Learned estimates of DFT results for real and hypothetical materials

## CoAl(110) on B-ended MoB2(0001) (rhombohedral MoB2 structure)
ML-r2SCAN+rVV10 results
remark: this method failed a lab check
ideal work of separation (W_sep): 3.9 J m-2

## film of antiperovskite Ti3InN(100) on cubic SrTiO3(100)
ML-r2SCAN+rVV10 with HSE06 band edges results
remark: this method failed a lab check
Schottky barrier Φ_n: 0.3 eV

## tetragonal radium niobium oxide (Ra2Nb4O7) [I4/mmm]
ML-HSE06 results
predicted VBM–CBM gap: 0.0 eV

## crystalline Pt3W/Al2O3 interface, with 7 O/nm² at the interface
ML-r2SCAN results
remark: a learned potential made the glass; this method failed a lab check
effective work function (EWF): 6.3 eV